ML estimates for materials that may not exist (not simulated directly)

hexagonal CoBa2P (No. 186) by ML-HSE06 → predicted VBM–CBM gap 0.0 eV
Cs2TiSnMo2O8(AsO4)2 (Pm) by ML-r2SCAN → r2SCAN-calculated ε_inf 3.2
monoclinic Pd2MnS6 (No. 12) by ML-r2SCAN+rVV10 → bulk modulus B_0 41 GPa
(311) monoclinic CuAg5S3 surface (No. 12) by ML-RPBE → RPBE adsorption energy of H 0.5 eV
amorphous 28.2Ga2O3–37.2WO3–34.6GeO2 (mol%) by ML-r2SCAN (remark: a learned potential made the glass) → static k value 8
cubic Cu3Sm3N4 (No. 220) by ML-r2SCAN → effective mass of electrons 0.5 m_e
monoclinic TiTeF8 (No. 4) by ML-r2SCAN+rVV10 → effective mass of electrons 10 m_e
Li11C16 (C2/m) by ML-PBEsol → bulk modulus B_0 89 GPa
LaPrAl12CrPt (Pnma) by ML-r2SCAN (remark: without LO-TO splitting) → top zone-centre optical mode 405 cm-1
rhombohedral GaScO3 (No. 161) by ML-r2SCAN (remark: without LO-TO splitting) → top zone-centre optical mode 687 cm-1
trigonal HgRa2F6 (No. 164) by ML-r2SCAN0 → ε_∞ 2.5
tetragonal RhNi3Sr2Ge4 (No. 115) by ML-r2SCAN → Drude plasma energy ħΩ_p 4.2 eV
amorphous 38.9Ta2O5–61.1ZrO2 (mol%) by ML-r2SCAN (remark: a learned potential made the glass) → static k value 21
tetragonal PtTa3La2Sb4 (No. 115) by ML-r2SCAN → Drude plasma energy ħΩ_p 2.9 eV
tetragonal CuGaS2(101) with a tetragonal CaCrO4(110) overlayer by ML-r2SCAN+rVV10 (remark: this method failed a lab check) → separation work 0.6 J m-2
R3m GeTe(11-20) on F-43m InP(100), fit 2 by ML-r2SCAN+rVV10 with HSE06 band edges → band offset VBM(GeTe) − VBM(InP) 0.9 eV
cubic Ac2O3 (No. 206), migration of the oxygen vacancy, ion charge: -2, path: the easiest by ML-HSE06 on a learned potential's paths → activation barrier for hopping 0.8 eV
tetragonal ZnIn2Te4(001) covered by hexagonal NaO(10-10), coincidence cell 2 by ML-r2SCAN+rVV10 with HSE06 band edges → band offset VBM(NaO) − VBM(ZnIn2Te4) -1.2 eV
monoclinic VSrRbO5 (No. 15) by ML-r2SCAN → predicted VBM–CBM gap 2.7 eV
orthorhombic BaSiN2(010) with a cubic Ti3AlN(100) overlayer by ML-r2SCAN+rVV10 (remark: this method failed a lab check) → separation work 0.7 J m-2
hexagonal NbAu2(10-10) on top of cubic CaO(100) by ML-r2SCAN+rVV10 with HSE06 band edges (remark: this method failed a lab check) → E_c − E_F at the interface 1.1 eV
cubic ZrRu(111) with a TaN(10-10) [P-6m2] overlayer by ML-r2SCAN+rVV10 (remark: this method failed a lab check) → separation work 3.5 J m-2
tetragonal AgNi4VNbTa (No. 123) by ML-PBEsol+SOC → electron-phonon resistivity at 300 K 46 μΩ-cm
stack with a mixed oxide of niobium (50%) and gallium (50%) between amorphous SiO2 and amorphous HfO2 by ML-r2SCAN (remark: a learned potential made the glass; this method failed a lab check; the HfO2 is largely crystalline) → ΔV_th 0.00 V